These calculated values have been blurred a little, so none is exact

Al on Hf's site next to N on O's site in HfZrO4 (Pc) (an ordered alloy) was studied in approximate HSE06, where its distance of the +3/+1 level below the conduction band equals 2.93 eV.
Within approximate HSE06, the V_O-H_i pair in α-quartz GeO2 (P3121) is found to have a ε(+1/-1) measured down from the conduction band edge of 0.51 eV.
Ag in place of one Zn atom in wurtzite ZnO was studied in approximate HSE06, where its depth of the 0/-1 level below the CBM equals 1.51 eV.
Within approximate HSE06, one F atom in place of a host C atom adjacent to the P_Si substitutional defect in 4H-SiC (P63mc) is found to have a transition level below conduction band (+2/+1) of 1.05 eV.
The nearest-neighbour configuration of substitutional Li on the Ga site and O occupying one N site in wurtzite GaN was studied in approximate HSE06, where its 0/-1 thermodynamic level below the CBM equals 2.19 eV.
Within approximate HSE06, a single H interstitial immediately neighbouring the H interstitial in rutile TiO2 (remark: sensitive to the host's soft mode) is found to have a +2/0 thermodynamic level below the CBM of 0.16 eV.
Within approximate HSE06, a Sr_La substitution in rhombohedral LaAlO3 is found to have a 0/-1 transition level relative to the CBM (downward) of 5.42 eV.
Si on Zr's site next to Ta on Zr's site in monoclinic ZrO2 was studied in approximate HSE06, where its transition level below conduction band (+2/+1) equals 4.42 eV.
The Y_Ca-Y_Ca pair in CaF2 (Fm-3m) was studied in approximate HSE06 (remark: the host may rearrange around Y_Ca–Y_Ca(0)), where its +2/0 transition level relative to the CBM (downward) equals 1.5 eV.
A H_i interstitial in bulk 2H-WS2 was studied in approximate HSE06, where its transition level below conduction band (+1/0) equals 0.5 eV.
Within approximate HSE06, the nearest-neighbour pair of substitutional Ti on the Hf site and Sc on the Hf sublattice in monoclinic HfO2 is found to have a distance of the -2/-3 level below the conduction band of 0.18 eV.
A complex of a H atom at an interstitial site and a H interstitial in hafnon, HfSiO4 was studied in approximate HSE06, where its 0/-2 thermodynamic level below the CBM equals 1.54 eV.
Within approximate HSE06, the 1NN complex of a vacancy on the Ga sublattice with substitutional Mg on the Ga site in beta-Ga2O3 (C2/m) (remark: Mg_Ga–v_Ga(-1) has rearranged away from the named sites; Mg_Ga–v_Ga can rearrange into a lower defect) is found to have a charge transition level (-1/-2) below the conduction band minimum of 2.75 eV.
P at an In site in zinc-blende InP (F-43m) was studied in approximate HSE06, where its depth of the +1/0 level below the CBM equals 0.36 eV.
Within approximate HSE06, a complex of substitutional fluorine on the oxygen sublattice and silicon replacing an yttrium atom in cubic Y2O3 (Ia-3) is found to have a E_C − ε(-1/-2) of 0.01 eV.